NaScW2O8 [C2/c], at 300 K / ML-DFT (r2SCAN) / kL (no isotope scattering): 3.11 W/(m·K)
B6As3H24N7 [P21], at 300 K / ML-DFT (r2SCAN) / kL (no isotope scattering): 1.09 W/(m·K)
ZnSiSb2 [I-42d], Zn on Si's site, in the growth that favours it most / ML-r2SCAN with HSE06 band edges (remark: further charges may be stable) / defect formation energy at mid-gap: -0.13 eV
amorphous Si72B28 at 3.098 g/cm³ / ML-r2SCAN+rVV10 (remark: a learned potential made the glass) / modulus of elasticity: 205 GPa
Sr2NiGe2O7 [Ama2] / ML-HSE06, on the structure from r2SCAN+U / optical dielectric constant: 3.03
Fm-3m LiF(100) on F-43m BN(100) / ML-r2SCAN+rVV10 with HSE06 band edges / Ev(film) - Ev(substrate): -5.14 eV
Ge13Li13PuN2O2 [P21] / ML-r2SCAN+rVV10 / average electron effective mass: 2.31 m0
C3H3O3N2Br [P21/m] / ML-r2SCAN+rVV10 / elastic shear modulus: 7.4 GPa